Machine-learning estimates, not calculations

HfZrO4 in Pc, N_O-W_Zr pair, an ordered alloy by ML-HSE06 → binding energy evaluated at mid-gap 1.41 eV
diamond cubic Si in Fd-3m, complex of a Pd_Si substitution and a Mn atom at an interstitial site by estimated HSE06 (remark: shallow levels aren't counted) → E(+1/0) − E_VBM 0.69 eV
theta-Al2O3 in C2/m, interstitial Fe beside a C_i interstitial by ML-predicted HSE06 → binding energy of the complex formed via C_i(+1) + Fe_i(+1) → C_i–Fe_i(+2) 0.34 eV
zinc-blende GaP, nearest-neighbour configuration of substitutional N on the P site and a single Be interstitial by ML-predicted HSE06 (remark: shallow levels aren't counted) → +2/0 ionization level above the VBM 1.05 eV
ZnO, complex of the Zn vacancy and the vanadium interstitial by ML-HSE → E_bind for neutral defects (positive means attraction) 6.61 eV
crystalline InGaZnO4, with Ga and Zn ordered in rows, first-neighbour pair formed by N occupying one O site and an extra Cr atom between lattice sites by ML-HSE06 → binding energy of the +7 complex -2.28 eV
wurtzite GaN, Ba in place of one Ga atom paired with Be on the Ga site by ML-HSE06 (remark: shallow levels aren't counted) → ε(0/-1) above the valence band maximum 1.13 eV
MgO in Fm-3m, Ga on Mg's site next to Lu on Mg's site by ML-HSE06 (remark: shallow levels aren't counted) → transition level above valence band (+2/0) 5.11 eV
4H-SiC, nearest-neighbour pair of Cu substituting for C and the N_i defect by ML-estimated HSE06 → E_B (neutral) 1.91 eV
HfO2 in P21/c, Cu hopping via vacancies, monoclinic, on Hf's site, paired with a vacancy of Hf, charge -6 by ML-estimated r2SCAN → migration barrier 2.43 eV
bulk hexagonal BN, Cu substituting for B paired with S replacing a N atom by ML-estimated HSE06 → equilibrium binding energy at mid-gap 2.96 eV
quartz (SiO2) in P3221, Sr_Si-V_Si complex by ML-HSE06 (remark: shallow levels aren't counted) → energy of the -1/-2 transition above the valence band top 3.57 eV